compound  theory  work of adhesion W$_{adh}$ for rigid separation [J/m²]
IrO$_2$(110)/single-layer α-In$_2$Se$_3$ (octahedral In down) junction  ML-r2SCAN+rVV10  1.0
monolayer PtSe2 on Fe(110)  ML-r2SCAN+rVV10  1.8
monolayer ZrS2 on NbC(100)  ML-r2SCAN+rVV10  1.1
VS$_2$/single-layer MoSSe (Se side down) junction  ML-r2SCAN+rVV10  0.3
NiAl(110)/single-layer Bi$_2$Se$_3$ junction  ML-r2SCAN+rVV10  1.6
Pd(111)/single-layer PtTe$_2$ junction  ML-r2SCAN+rVV10  1.9
Sc(0001)/single-layer BiOCl junction  ML-r2SCAN+rVV10  5.4
Ir(111)/single-layer SnSe junction  ML-r2SCAN+rVV10  1.8
As(01$\bar{1}$2)/single-layer ZrSe$_2$ junction  ML-r2SCAN+rVV10  0.4
HfSiS/single-layer ZrS$_2$ junction  ML-r2SCAN+rVV10  0.3
Tl(0001)/single-layer GaTe junction  ML-r2SCAN+rVV10  0.4
monolayer BiOCl on W(110)  ML-r2SCAN+rVV10  0.6
Al(100)/single-layer WSSe (S side down) junction  ML-r2SCAN+rVV10  0.4
Sn(100)/single-layer phosphorene junction  ML-r2SCAN+rVV10  0.5
Zr(10$\bar{1}$0)/single-layer PtS$_2$ junction  ML-r2SCAN+rVV10  6.5
monolayer SnSe on Mo(110)  ML-r2SCAN+rVV10  3.8
monolayer MoSe2 on Cu3Au(111)  ML-r2SCAN+rVV10  0.8
CoSi$_2$(111)/single-layer phosphorene junction  ML-r2SCAN+rVV10  1.3
Rh(111)/single-layer ZrSe$_2$ junction  ML-r2SCAN+rVV10  1.6
Pb(100)/single-layer MoSSe (S side down) junction  ML-r2SCAN+rVV10  0.4
Ag(110)/single-layer PtS$_2$ junction  ML-r2SCAN+rVV10  0.9
TaS$_2$/single-layer SnO junction  ML-r2SCAN+rVV10  0.3
As(01$\bar{1}$2)/single-layer MoS$_2$ junction  ML-r2SCAN+rVV10  0.4
Ta(110)/single-layer MoSi$_2$N$_4$ junction  ML-r2SCAN+rVV10  0.3
monolayer ZrS2 on TaN(110)  ML-r2SCAN+rVV10  2.2
Sn(101)/single-layer PtSe$_2$ junction  ML-r2SCAN+rVV10  0.5
Re(10$\bar{1}$0)/single-layer WSi$_2$N$_4$ junction  ML-r2SCAN+rVV10  0.5
VS$_2$/single-layer SnS$_2$ junction  ML-r2SCAN+rVV10  0.2
PtTe/single-layer SnS$_2$ junction  ML-r2SCAN+rVV10  0.3
monolayer ZrSe2 on PtTe  ML-r2SCAN+rVV10  0.3
Sc(10$\bar{1}$0)/single-layer α-In$_2$Se$_3$ (octahedral In down) junction  ML-r2SCAN+rVV10  6.6
ZrSiTe/single-layer PbI$_2$ junction  ML-r2SCAN+rVV10  0.2